Values estimated by a neural network for possibly hypothetical materials (not simulated directly)

[ML-r²SCAN] cadmium aluminum sulfide (I-4, No. 82): isotropic average of the lattice thermal conductivity tensor at 300 K without isotopic disorder (phonon Boltzmann equation, r2SCAN meta-GGA) = 7.2 W m⁻¹ K⁻¹
[ML-r2SCAN+rVV10] C8H20N4P2S2 (100) (P2_1/c, No. 14), from the bulk band edges: IP = 4.75 eV
[ML-r²SCAN] a-Fe–Co–P (88 at.% Fe, 3 at.% Co and 9 at.% P) (remark: a learned potential made the glass; the modulus is about 15% above a fully relaxed glass's): elastic modulus = 146 GPa
[ML-r²SCAN] CuWO3 (P-62m): formation energy = -1.63 eV atom⁻¹
[ML-r²SCAN] Hg3Cd8Mg21Te4S28 (Pm, No. 6): compression modulus = 55 GPa
[ML-r²SCAN] Cu2Y2Sb (P4/mbm, No. 127): compression modulus = 82 GPa
[ML-r2SCAN+rVV10 with HSE06 band edges] YScSe3 (C2/m), F on Se's site, in the growth that favours it most (remark: further charges may be stable): formation energy (E_F = E_g/2) = 0.44 eV
[ML-r²SCAN] DyZn2Ge2 (I4/mmm), (103) surface: specific surface energy = 0.55 J m-2